1. (10-12)-oriented Cd2Sn7Te10 surface (space group P-3m1, no. 164): ML-r²SCAN γ_surf 0.21 J/m2